Estimated by a model fitted to DFT

We ran ML-r²SCAN+rVV10 on the fluorite CaF2(110)/orthorhombic CaZrO3(100) interface and found that its work of separation is 1.37 J/m².
We ran ML-r²SCAN+rVV10 on the cubic RbI(100)/cubic Cs2TeCl6(111) interface and found that its work of separation is 0.17 J/m².
We ran ML-r²SCAN+rVV10 on the Mg-terminated KMgF3(001)–Ag(111) interface (remark: this method failed a lab check: a work of adhesion's change between two substrates) and found that its work of separation is 0.45 J/m².
We ran ML-r²SCAN+rVV10 on the monoclinic Pt3Si(11-1)/CsCl-type PrCd(110) interface and found that its work of separation is 3.28 J/m².